ML estimates for materials that may not exist.

ML-hybrid DFT (HSE06) run on Ca1 Ge4 O12 Y2 in P4/nbm, #125 finished: formation energy per atom = -2.47 eV per atom
ML-r²SCAN+rVV10 run on Ba2 Br4 Hg1 in C2/m, #12 finished: predicted energy gap = 3.35 eV